Estimates for ideal, clean interfaces

Task: estimate the surrogate r2SCAN+rVV10 result for the Cu3Au(111)/NiMnSb(111) interface.
Answer: work of separation 2.8 J/m²

Task: estimate the surrogate r2SCAN+rVV10 result for the CoPt(100)/Nb4O5(100) interface.
Answer: work of separation 3.65 J/m²

Task: estimate the surrogate r2SCAN+rVV10 result for Pt3Sn(111)/Ta2O5(110) (remark: this method failed a lab check: a work of adhesion's change between two substrates).
Answer: work of separation 1.05 J/m²

Task: estimate the surrogate r2SCAN+rVV10 result for the Ru(10-10)/TiO2(100) (P42/mnm) interface (remark: this method failed a lab check: work of separation).
Answer: work of separation 1.37 J/m²

Task: estimate the surrogate r2SCAN+rVV10 result for the ScAlN2(100) [wurtzite (11-20)]/ScVO4(110) interface.
Answer: work of separation 1.44 J/m²

Q: What does surrogate r2SCAN+rVV10 give for the CaAl4O7(100)/SrMnO3(111) interface?
A: The work of separation is 1.86 J/m².

Task: estimate the surrogate r2SCAN+rVV10 result for Pnma Pd3B(010) on Pm-3m RuAl(111).
Answer: work of separation 3.93 J/m²

Q: What does surrogate r2SCAN+rVV10 give for the Ni(110)/V3Si(100) interface?
A: The work of separation is 4.98 J/m².

Task: estimate the surrogate r2SCAN+rVV10 result for the CuGaTe2(110)/BeSe(110) interface.
Answer: work of separation 0.2 J/m²

Task: estimate the surrogate r2SCAN+rVV10 result for the LiGa(100)/MnPt(001) interface.
Answer: work of separation 2.85 J/m²

Task: estimate the surrogate r2SCAN+rVV10 result for the MgAl2O4(110)/LiAlGe(110) interface.
Answer: work of separation 1.57 J/m²

Task: estimate the surrogate r2SCAN+rVV10 result for the AlInP2(100) [zincblende (110)]/LiBr(100) interface.
Answer: work of separation 0.45 J/m²

Q: What does surrogate r2SCAN+rVV10 give for P6/mmm TaB2(0001) on I4122 CdAs2(100) (remark: this method failed a lab check: work of separation)?
A: The work of separation is 2.48 J/m².

Q: What does surrogate r2SCAN+rVV10 give for the TiSe(10-10)/hexagonal NbN(10-12) interface?
A: The work of separation is 2.84 J/m².

Task: estimate the surrogate r2SCAN+rVV10 result for the Zr2Se(100)/Ba2HfS4(110) interface (remark: this method failed a lab check: work of separation).
Answer: work of separation 0.95 J/m²

Task: estimate the surrogate r2SCAN+rVV10 result for the NdB6(111)/Cu3Al(100) interface.
Answer: work of separation 2.02 J/m²